{"formula": "SrAlF5", "sg": "C2/c", "xc": "ML-DFT-r2SCAN", "average electron effective mass [m_e]": 0.6}
{"formula": "junction between HgZnSe (Hg content 25%) and InGaP (In content 31.25%) on a (001) AlAs substrate", "xc": "ML-HSE06+SOC", "remark": "this method failed a lab check", "VBO (Hg₀.₂₅Zn₀.₇₅Se − In₀.₃₁₂₅Ga₀.₆₈₇₅P) [eV]": -0.1}
{"formula": "Ca2WSO8", "sg": "P2/c", "case": "neutral O vacancy, O-rich", "xc": "ML-DFT-r2SCAN", "formation energy [eV]": 2.4}
{"formula": "PbAs₂ bilayer", "xc": "ML-r²SCAN+rVV10", "remark": "this method failed a lab check", "work of separation [J m-2]": 0.38}
{"formula": "SrSn₂LaPd", "sg": "No. 123", "xc": "ML-DFT-r2SCAN", "bulk elastic modulus [GPa]": 56}
{"formula": "amorphous Si41Te46S13", "xc": "ML-r²SCAN+rVV10", "remark": "a learned potential made the glass", "formation energy [eV per atom]": -0.1}
{"formula": "K₅TcO₆", "sg": "No. 12", "xc": "ML-r²SCAN, quasi-harmonic to first order", "αV/3 at 300 K (r2SCAN) [ppm/°C]": 24}
{"formula": "Hf₄Al₂Si₆Pd₇", "sg": "No. 149", "xc": "ML-DFT-r2SCAN", "bulk elastic modulus [GPa]": 163}
{"formula": "BaSb2S4", "sg": "Cc", "xc": "ML-r²SCAN+rVV10", "estimated E_gap [eV]": 1.9}
{"formula": "Ca₃Cu₂O₄Cl₂", "sg": "No. 139", "xc": "ML-r²SCAN+rVV10", "valence-band hole effective mass [m_e]": 0.5}
{"formula": "junction between KNbO₃ and BiGaO₃ on a (001) KNbO₃ substrate", "xc": "an ML model of a dielectric-dependent hybrid+SOC", "remark": "this method failed a lab check", "VBO (KNbO₃ − BiGaO₃) [eV]": -0.7}
{"formula": "TiVN₃", "sg": "No. 62", "xc": "ML-DFT-r2SCAN", "estimated E_gap [eV]": 0.0}
{"formula": "BeLiNb₂O₄", "sg": "No. 164", "xc": "ML-DFT-r2SCAN", "valence-band hole effective mass [m_e]": 1.1}
{"formula": "Sr₆Sc₂Al₄O₁₅", "sg": "No. 9", "xc": "ML-DFT-r2SCAN", "remark": "without LO-TO splitting", "highest Γ-point phonon frequency [cm⁻¹]": 884}
{"formula": "NH4BAsO4Br", "sg": "Cc", "xc": "ML-r²SCAN+rVV10", "valence-band hole effective mass [m_e]": 10}
{"formula": "ZnAlPS", "sg": "No. 25", "case": "aluminum on the phosphorus site, in the growth that favours it most", "xc": "ML-r²SCAN+rVV10 with HSE06 band edges", "remark": "further charges may be stable", "formation energy for EF in the middle of the band gap [eV]": 3.2}
{"formula": "YFe₂In₂", "sg": "No. 129", "xc": "ML-DFT-r2SCAN", "estimated E_gap [eV]": 0.0}
{"formula": "(HfO₂)₀.₆₅₉(MgO)₀.₂₄₂(Ga₂O₃)₀.₀₉₉ glass", "xc": "ML-DFT-r2SCAN", "remark": "a learned potential made the glass", "static relative permittivity εr": 16}
{"formula": "Ca₄LaBiSb₂O₁₂", "sg": "No. 1", "case": "(1-12) surface", "xc": "ML-DFT-r2SCAN", "E_surf [J m-2]": 1.1}
{"formula": "Ca₃Ga₂O₆", "sg": "No. 139", "case": "(101) surface", "xc": "ML-DFT-r2SCAN", "E_vac − E_VBM [eV]": 5.3}
{"formula": "La4YN5", "sg": "I4", "case": "(110) surface", "xc": "ML-DFT-r2SCAN", "E_vac − E_VBM [eV]": 2.7}
{"formula": "Pt₃Sn(111) on Bi₂O₃(−101)", "xc": "ML-r²SCAN+rVV10 with HSE06 band edges", "electron Schottky barrier [eV]": 1.9}
{"formula": "CsCr(SO₄)₂", "sg": "No. 147", "xc": "ML-r²SCAN+U", "remark": "without LO-TO splitting", "highest Γ-point phonon frequency [cm⁻¹]": 1269}
{"formula": "(SiO₂)₀.₇₁(K₂O)₀.₁₆₁(Al₂O₃)₀.₁₂₉ glass", "xc": "ML-r²SCAN with HSE06's shift", "remark": "a learned potential made the glass; this method failed a lab check", "estimated Tauc optical gap [eV]": 6.3}